Machine-learning estimates, not calculations

alpha-GaN, substitutional Si on the Ga site paired with an interstitial Be atom | estimated HSE06 hybrid DFT | binding energy (positive if they attract) (Si_Ga(+1) + Be_i(+2) + 2 e⁻ → Si_Ga–Be_i(+1)): -0.2 eV
diamond cubic Si, substitutional Ag paired with an interstitial vanadium atom | estimated HSE06 hybrid DFT | binding energy (positive if they attract) (Ag_Si(0) + vanadium_i(+2) → Ag_Si–vanadium_i(+2)): 1.06 eV